# Output of a DFT surrogate for known or invented materials (not calculations)

Compound  Space group  Method  Result
tetragonal FeSnRuO₆(110) surface  P4₂nm, no. 102  ML-DFT-r2SCAN  ionization potential 6.7 eV
trigonal K₃NaP₂O₆F₂  P-3m1, no. 164  ML-DFT-r2SCAN  static εr 5.9
orthorhombic SrHfP₂  Pna2₁, no. 33  ML-DFT-HSE06  ΔHf -1.1 eV per atom
trigonal Co₂PtC₂  P-3m1, no. 164  ML-DFT-r2SCAN  predicted electronic band gap 0.0 eV